monoclinic La4Hf4Zr in C2/m; ML-r²SCAN; cohesive energy of the solid: 5.11 eV/atom
monoclinic CaSn3F12 in C2/m; ML-r2SCAN shifted to the HSE06 gap; birefringence at a wavelength of 589 nm: 0.027
trigonal Zr3PdAs2S2 in P3m1; ML-r²SCAN; bare conduction-electron plasma energy E_p: 2.31 eV
Ti2N(110) grown on WO3(001), lattice match 2; ML-r2SCAN+rVV10; shortest film–substrate distance: 1.93 angstrom